Values estimated by a neural network for materials that may not exist.

ML-r2SCAN+rVV10 run on P-4m2 InGaSb2(100) [zincblende (110)] on R-3m RbHoO2(10-14) (remark: this method failed a lab check) finished: work of separation (WoS) = 0.45 J/m²
ML-r2SCAN+rVV10 run on lithium niobate-type LiTaO3 (11−20)/Al3Sc (111) interface (remark: this method failed a lab check) finished: interfacial cleavage energy = 1.46 J/m²
ML-r2SCAN meta-GGA run on SrLi2SiSe2S2 in C2 finished: optical permittivity ε_opt = 4.61
ML-r2SCAN+rVV10 run on La3CCl5 in P-1 finished: hole effective mass = 2.47 m0
ML-r2SCAN meta-GGA run on PuSb in Pm-3m finished: B0 = 62 GPa
an ML model of the study of a defect (r2SCAN, against HSE06's band edges) run on ZnO in Fm-3m, interstitial Be (Be_i) (remark: further charges may be stable) finished: defect formation energy E_f (EF at midgap, most favorable chemical potentials) = 0.87 eV
ML-r2SCAN+rVV10 run on P21/m Nb2Se3(10-1) on Fm-3m LiI(100) (remark: this method failed a lab check) finished: work of separation (WoS) = 0.25 J/m²
ML-r2SCAN with HSE06 band edges run on Ca11Se6Br2O4 in Cm, C substitutional on O (C_O) (remark: further charges may be stable) finished: (0/1+) defect level above the top of the valence band = 1.56 eV
ML-RPBE run on NaPt4CdB2 in I-42m, (101) surface finished: CO adsorption energy using the revised PBE functional of Hammer, Hansen and Nørskov = -1.34 eV
ML-r2SCAN meta-GGA run on Cs2Tl(CO3)2 in C2/m finished: estimated energy band gap = 0.09 eV
ML-r2SCAN meta-GGA run on BiSc2Te2 in R-3m, (01-12) slab finished: workfunction = 4.67 eV
ML-r2SCAN, quasi-harmonic to first order run on V2SiO5 in Fddd finished: αV/3 at 300 K (r2SCAN) = 4.0 ppm/K
ML-r2SCAN meta-GGA run on LaGa2/AlGaN2 (10-10) Schottky junction finished: interfacial energy = 1.16 J/m²
ML-r2SCAN meta-GGA run on KBSe2 in R-3c, (0001) surface finished: ionization potential (IP) = 4.87 eV
ML-r2SCAN+rVV10 run on SrAs2P in C2/m, (021) slab finished: γ_surf = 0.73 J/m²
ML-r2SCAN meta-GGA run on PdMn2Tl5 in I4/mmm finished: G = 14.3 GPa